{"formula": "Zn5HgSe3S3", "sg": "Pmm2", "xc": "ML-r2SCAN+rVV10, averaged at 300 K", "mean hole mass [mₑ]": 0.66}
{"formula": "Ni2P/GaN(0001) Schottky contact", "xc": "ML-r2SCAN with HSE06 band edges", "remark": "this method failed a lab check", "electron barrier [eV]": 1.34}
{"formula": "melt-quenched amorphous W0.88Zr0.12O1.75N0.75", "xc": "ML-r2SCAN+rVV10", "remark": "a learned potential made the glass", "density [g/cm³]": 6.91}
{"formula": "InxGa1−xSb (x = 0.4375)/GaAs1−xSbx (x = 0.5) grown on GaSb(001)", "xc": "ML-HSE06 with spin–orbit coupling", "remark": "this method failed a lab check", "electron barrier from the first layer into the second [eV]": -0.33}
{"formula": "MgCN2", "sg": "R-3m", "xc": "ML-evGW0", "predicted band gap [eV]": 6.91}
{"formula": "SnNi2(001) surface", "sg": "Cmcm", "xc": "ML-r²SCAN", "surface energy [J/m2]": 1.24}
{"formula": "NaCl(001) covered by Cr(110)", "xc": "ML-r2SCAN+rVV10 with HSE06 band edges", "electron barrier [eV]": 1.93}
{"formula": "Be2C(111)/InPO4(010) heterojunction", "xc": "ML-r2SCAN+rVV10 with HSE06 band edges", "valence offset (film less substrate) [eV]": 3.36}
{"formula": "InLiP2O7", "sg": "P2_1", "xc": "ML-r²SCAN", "static permittivity": 6.13}
{"formula": "rhombohedral UCdO4", "xc": "ML-HSE06", "predicted band gap [eV]": 3.49}
{"formula": "MoBi6O12", "sg": "R-3", "case": "interstitial oxygen (O_i), in the growth that favours it most", "xc": "ML-r2SCAN+rVV10 with HSE06 band edges", "remark": "further charges may be stable", "formation energy with Fermi level in mid gap [eV]": 1.24}
{"formula": "AlNbO4(001) covered by Ho(0001)", "xc": "ML-r2SCAN+rVV10 with HSE06 band edges", "remark": "this method failed a lab check; 4f levels left out", "electron barrier [eV]": 0.35}
{"formula": "Sn2AgSe3", "sg": "Pmma", "xc": "ML-r2SCAN+rVV10", "energy of formation [eV/atom]": -0.32}
{"formula": "RbCrUO9N", "sg": "P-1", "xc": "ML-r²SCAN", "energy of formation [eV/atom]": -1.96}
{"formula": "melt-quenched amorphous Ta0.59Ca0.23La0.18O0.97N0.67", "xc": "ML-r2SCAN+rVV10", "remark": "a learned potential made the glass", "density [g/cm³]": 7.25}
{"formula": "CaCN2", "sg": "I-42d", "case": "diffusion of interstitial calcium, ion charge: 2, path: the easiest", "xc": "ML-HSE06 on a learned potential's paths", "migration barrier [eV]": 0.42}